These notes report only estimates from a machine-learned model of what the named methods would give, not calculations or measurements. Some random noise has been added.

The predicted work of separation (relaxed separated slabs minus the joined interface, per unit area, with the impurity on its preferred side) for the Ga(010)/ThO2(110) (fluorite structure) interface with N at a coverage of 1/4 ML (remark: this method failed a lab check: a work of adhesion's change between two substrates), using ML-r2SCAN+rVV10, is 1.2 J/m².
Density functional theory with ML-HSE06 puts the pairwise binding energy for a complex of Al at an interstitial site and the B interstitial at nearest-neighbour separation in SiO2 (remark: all defects neutral) at about 2.3 eV.
Method: ML-r2SCAN; property: segregation energy; structure: the S_Si substitutional defect at the plane of contact between amorphous Zr0.7La0.3O1.85 and Si(001) (remark: an idealized interface; a learned potential made the glass); value: -1.0 eV.
We report the ML-r2SCAN best-site segregation energy for the Ti_i defect at the interface between amorphous Ti0.8B0.2O1.63N0.18 and SiGe(001) (remark: an idealized interface; a learned potential made the glass) as -2.7 eV.
The ML-HSE06 functional places the total binding energy for a single Se3AlV defect in silicon (remark: all defects neutral) at 9.07 eV.
Method: ML-HSE06; property: pair dissociation energy (energy needed to split the neutral pair into isolated neutral defects); structure: a complex of an interstitial S atom and Sc substituting for Sr at nearest-neighbour separation in SrTiO3 (I4/mcm); value: 3.7 eV.
Note that the ML-HSE06 binding energy (energy released when two neutral defects form a neutral pair) for an interstitial Pt atom next to substitutional Se on the S site in ZnS (F-43m) is 0.8 eV.
For reference, the ML-HSE06 pairing energy (isolated neutral defects minus neutral pair, positive if bound) for tetragonal SrTiO3 in which an empty O lattice site has captured an interstitial Sc atom is -0.2 eV.
The ML-HSE06 data give the pair binding energy (neutral charge states, negative if unbound) for the Br_F substitutional defect as a nearest neighbour of B at a site normally held by Ca in fluorite CaF2 as 0.84 eV.
